Machine-learning estimates, not calculations

estimated r2SCAN+rVV10 gives KNdTe2(0001) [R-3m] grown on CaMg2Bi2(0001) [P-3m1] a W_sep of 0.44 J/m2. estimated r2SCAN+rVV10 gives Im-3m W(111) on F-43m AlP(111)A (remark: this method failed a lab check: work of separation) a W_sep of 3.61 J/m2. estimated r2SCAN+rVV10 predicts that Nb5N6(10-12) [P63/mcm] grown on W2C(010) [Pbcn] has a W_sep of 3.61 J/m2. estimated r2SCAN+rVV10 predicts that Rb2TeCl6(100) [Fm-3m] grown on KF(100) [Fm-3m] has a W_sep of 0.16 J/m2. estimated r2SCAN+rVV10 predicts that TaN(10-11) [P-62m] grown on Ta(111) [Im-3m] has a W_sep of 4.1 J/m2. estimated r2SCAN+rVV10 predicts that I4/mcm Ta2B(001) on P4/nmm BiOCl(001) (remark: this method failed a lab check: work of separation) has a W_sep of 0.92 J/m2. estimated r2SCAN+rVV10 predicts that R-3m PdCoO2(01-15) on Pm-3m MgAg(110) has a W_sep of 2.55 J/m2. estimated r2SCAN+rVV10 predicts that MgO(100) [Fm-3m] grown on RuAs2(010) [Pnnm] has a W_sep of 0.46 J/m2. estimated r2SCAN+rVV10 gives Pnma Sb2Se3(100) on Pnma SrSnO3(010) a W_sep of 0.65 J/m2. estimated r2SCAN+rVV10 gives Ta(110) [Im-3m] grown on PbSe(111) [Fm-3m] (remark: this method failed a lab check: work of separation) a W_sep of 2.55 J/m2. estimated r2SCAN+rVV10 predicts that Co(0001) [P63/mmc] grown on PdCoO2(01-15) [R-3m] has a W_sep of 2.35 J/m2. estimated r2SCAN+rVV10 gives P63/mmc Ta3AlC2(0001) on Pm-3m YbPd(111) a W_sep of 3.62 J/m2. estimated r2SCAN+rVV10 predicts that TbAs(100) [Fm-3m] grown on CaP(10-10) [P-62m] (remark: this method failed a lab check: work of separation) has a W_sep of 1.11 J/m2. estimated r2SCAN+rVV10 predicts that Pd7Se4(010) [P21212] grown on Ac(111) [Fm-3m] has a W_sep of 3.04 J/m2. estimated r2SCAN+rVV10 predicts that a Bi(0001) coating on Pt-terminated delafossite-structured PtCoO2(0001) (remark: this method has passed no lab check, and failed one on pairs that react) has a W_sep of 2.77 J/m2. estimated r2SCAN+rVV10 gives Fd-3m Ge(100) on Pm-3m KZnF3(100) a W_sep of 0.85 J/m2.